Estimates for ideal, clean interfaces

Q: What does ML-estimated r2SCAN+rVV10 give for P-6m2 LiPd(10-10) on I41/amd Sn(101)?
A: The work of separation is 2.49 J/m².

Q: What does ML-estimated r2SCAN+rVV10 give for C(0001) [P6₃/mmc] deposited on TiSi₂(001) [Fddd]?
A: The work of separation is 0.36 J/m².

Q: What does ML-estimated r2SCAN+rVV10 give for YSi₂(001) [I4₁/amd] deposited on Si(100) [Fd3̄m] (remark: this method failed a lab check: work of separation)?
A: The work of separation is 2.99 J/m².

Task: estimate the ML-estimated r2SCAN+rVV10 result for ZrW₂(110) [Fd3̄m] deposited on SrN₂O₆(110) [Pa3̄] (remark: this method failed a lab check: work of separation).
Answer: work of separation 2.99 J/m²

Q: What does ML-estimated r2SCAN+rVV10 give for TiN(100) [Fm3̄m] deposited on ErNiSb(110) [F4̄3m] (remark: this method failed a lab check: work of separation)?
A: The work of separation is 1.54 J/m².

Task: estimate the ML-estimated r2SCAN+rVV10 result for a NiAl(110)/zircon-type YVO₄(100) stack (remark: this method failed a lab check: a work of adhesion's change between two substrates).
Answer: work of separation 0.75 J/m²

Q: What does ML-estimated r2SCAN+rVV10 give for TaIr₃(111) [Pm3̄m] deposited on CuAu₃(100) [Pm3̄m]?
A: The work of separation is 3.84 J/m².

Q: What does ML-estimated r2SCAN+rVV10 give for a TiN(001)/molybdite-type MoO₃(100) stack (remark: this method failed a lab check: a work of adhesion's change between two substrates)?
A: The work of separation is 1.47 J/m².

Q: What does ML-estimated r2SCAN+rVV10 give for a Pb(111)/Si-terminated X1 oxyorthosilicate-type La₂SiO₅(010) stack (remark: this method failed a lab check: a work of adhesion's change between two substrates)?
A: The work of separation is 0.44 J/m².

Q: What does ML-estimated r2SCAN+rVV10 give for LaZn(110) [Pm3̄m] deposited on HgCdTe₂(100) [P4̄m2] [zincblende (110)] (remark: this method failed a lab check: work of separation)?
A: The work of separation is 1.71 J/m².

Task: estimate the ML-estimated r2SCAN+rVV10 result for HfSi(001) [Pnma] deposited on ZnS(0001)A [P6₃mc] (remark: this method failed a lab check: work of separation).
Answer: work of separation 1.44 J/m²

Q: What does ML-estimated r2SCAN+rVV10 give for LaZn(100) [Pm3̄m] deposited on Mo₂N(001) [I4₁/amd]?
A: The work of separation is 3 J/m².

Q: What does ML-estimated r2SCAN+rVV10 give for Ta₂N(101̄0) [P3̄1m] deposited on SrAg₅(112̄1) [P6/mmm]?
A: The work of separation is 2.45 J/m².

Task: estimate the ML-estimated r2SCAN+rVV10 result for Re(0001) [P6₃/mmc] deposited on BaSe₃(100) [P4̄2₁m] (remark: this method failed a lab check: work of separation).
Answer: work of separation 3.01 J/m²

Task: estimate the ML-estimated r2SCAN+rVV10 result for TbZn(100) [Pm3̄m] deposited on Nb(100) [Im3̄m].
Answer: work of separation 3.24 J/m²

Q: What does ML-estimated r2SCAN+rVV10 give for KMgH₃(100) [Pm3̄m] deposited on MgAl₂O₄(100) [Fd3̄m]?
A: The work of separation is 2.06 J/m².

Q: What does ML-estimated r2SCAN+rVV10 give for P2/c ScNbO4(010) on R-3m RbErO2(0001)?
A: The work of separation is 0.3 J/m².

Task: estimate the ML-estimated r2SCAN+rVV10 result for CaAgAs(101̄0) [P6̄2m] deposited on LaSeF(101̄2) [P6₃/mmc].
Answer: work of separation 1.18 J/m²

Q: What does ML-estimated r2SCAN+rVV10 give for Cmcm ZrTe5(010) on P-3m1 CaI2(0001) (remark: this method failed a lab check: work of separation)?
A: The work of separation is 0.17 J/m².

Task: estimate the ML-estimated r2SCAN+rVV10 result for TiW(110) [Fd3̄m] [bcc (110)] deposited on InNbO₄(110) [P2/c] (remark: this method failed a lab check: work of separation).
Answer: work of separation 2.94 J/m²

Q: What does ML-estimated r2SCAN+rVV10 give for ZnGa₂O₄(110) [Fd3̄m] deposited on Ba₂BiSbO₆(112̄0) [R3̄]?
A: The work of separation is 1.94 J/m².

Q: What does ML-estimated r2SCAN+rVV10 give for AlGaN₂(010) [Pmc2₁] [wurtzite (10-10)] deposited on LiCoO₂(101̄4) [R3̄m]?
A: The work of separation is 1.27 J/m².

Task: estimate the ML-estimated r2SCAN+rVV10 result for YbPd(111) [Pm3̄m] deposited on ThCl₄(100) [I4₁/amd] (remark: this method failed a lab check: work of separation).
Answer: work of separation 0.65 J/m²

Task: estimate the ML-estimated r2SCAN+rVV10 result for LiC(101) [Immm] deposited on CuGaS₂(101) [I4̄2d].
Answer: work of separation 0.52 J/m²